- LiAg3Ir2O6 in No. 12: ML-DFT-r2SCAN estimated Eg 0.0 eV
- AgCdAlSe3 in Cm: ML-r²SCAN+rVV10 estimated Eg 0.8 eV
- CsZn24O6Br21 in No. 162: ML-DFT-r2SCAN estimated Eg 1.4 eV
- C18H15FSb2O2 in P-1: ML-r²SCAN+rVV10 estimated Eg 3.1 eV